V6Ga3C4 (space group P-31m)
functional: ML-r2SCAN+rVV10
estimated band gap: 0.00 eV

PbNp₃Se₄ (space group Cmmm)
functional: ML-r2SCAN+rVV10
estimated band gap: 0.00 eV

In3Al4Bi2 (space group P-62m)
functional: ML-r2SCAN meta-GGA
estimated band gap: 0.00 eV

CaMgSi (space group Pnma)
functional: ML-DFT (PBEsol)
estimated band gap: 0.00 eV

Pt₅Cu (space group Cmmm)
functional: ML-r2SCAN meta-GGA
estimated band gap: 0.00 eV

Mg₂Pa₃Sb₃ (space group Cmmm)
functional: ML-r2SCAN+rVV10
estimated band gap: 0.00 eV

CrIr3Pd4Rh2Au6 (space group Cmmm)
functional: ML-r2SCAN meta-GGA
estimated band gap: 0.00 eV

Sr₂NiRh (space group R3m)
functional: ML-r2SCAN meta-GGA
estimated band gap: 0.00 eV